Estimated by a model fitted to DFT

| formula | functional | work of interfacial separation [J/m²] |
|---|---|---|
| TaSb2(20-1) with a CuAl2(101) overlayer | ML-estimated r2SCAN+rVV10 | 1.6 |